Please note that all values here are machine-learned estimates of the indicated method's results, not actual calculations or measurements. Some random noise has been added.

For the neutral-state binding energy of an extra Mn atom between lattice sites and Ba at a site normally held by In side by side in zinc-blende InP, ML-estimated HSE06 yields 1.5 eV.
Result for interstitial Cu next to substitutional Pt on the Ga site in wurtzite GaN, ML-estimated HSE06 level, pair dissociation energy (energy needed to split the neutral pair into isolated neutral defects): 2.0 eV.
Note on a pair of adjacent defects in bixbyite Sc2O3 comprising a single vanadium atom replacing Sc and Fe at an interstitial site: pair binding energy (neutral charge states, negative if unbound) with ML-estimated HSE06 is 1.9 eV.
ML-estimated HSE06 puts the neutral-state binding energy for a single F atom replacing O next to substitutional Cd on the Hf site in monoclinic HfO2 at 5.0 eV.
The ML-estimated HSE06 data give the neutral-pair binding energy for crystalline InGaZnO4, with Ga and Zn ordered in rows containing the P_Ga substitutional defect and a single O vacancy as nearest neighbours as about -0.17 eV.
Property: best-site segregation energy; system: C on the Si sublattice at the interface between Gd5Si3 (relaxed from COD 1533596) and Si(111) (remark: an idealized interface); ML-estimated r2SCAN value: -0.6 eV.
Within the ML-estimated r2SCAN+rVV10 approximation, the separation energy per unit area (after relaxation, impurity kept on the side that minimizes the energy) for an overlayer of Mg(0001) on rock salt-type LiF(110) with a sheet density of 7.7e14 B atoms per cm² at the buried interface (remark: this method failed a lab check: a work of adhesion's change between two substrates) takes the value 0.59 J/m².
According to ML-estimated HSE06, the full dissociation energy (cost of separating the cluster into a vacancy and individual dopants, all neutral) for the vacancy-dopant cluster Ge2Bi2V in silicon equals about 4.4 eV.
ML-estimated HSE06 predicts the neutral-pair binding energy (positive when the pair is more stable than its separate neutral parts) for a defect pair in CeO2 with interstitial vanadium next to Zn at an interstitial site to be 1.18 eV.
